Machine-learning estimates, not calculations

[surrogate r2SCAN+rVV10] Fm-3m Na2Se(111) on R-3c Ga2O3(0001): work per unit area to separate the interface into two free surfaces = 1.75 J/m2
[surrogate r2SCAN+rVV10] Ta(110) on TaSi2(10−11) (C40 structure) (remark: this method has passed no lab check, and failed one on pairs that react): reversible work per unit area to separate the interface into two free surfaces = 4.27 J/m2